Machine-learning estimates, not calculations

| compound | theory | remark | work of separation [J/m2] |
|---|---|---|---|
| LaScO<sub>3</sub> (100) on SrTiO<sub>3</sub> (110) | estimated r2SCAN+rVV10 | - | 2.91 |
| Re(0001) on Ta2O5(110) (B-type pentoxide structure) | estimated r2SCAN+rVV10 | this method failed a lab check: a work of adhesion's change between two substrates | 1.64 |
| Pm-3m YPt3(111) on Pm-3m ScAl3(111) | estimated r2SCAN+rVV10 | - | 3.92 |
| SnO<sub>2</sub> (110) on SnSe<sub>2</sub> (0001) | estimated r2SCAN+rVV10 | - | 0.31 |
| CoPt (001) on Tc (0001) | estimated r2SCAN+rVV10 | - | 4.91 |
| SnWO<sub>4</sub> (010) on ZnSnF<sub>6</sub> (01-12) | estimated r2SCAN+rVV10 | - | 0.36 |
| BAsO<sub>4</sub> (100) on Na<sub>4</sub>OI<sub>2</sub> (001) | estimated r2SCAN+rVV10 | - | 0.33 |
| P63/mmc Ti3AlC2(0001) on R32 Ni3S2(10-11) | estimated r2SCAN+rVV10 | - | 3.74 |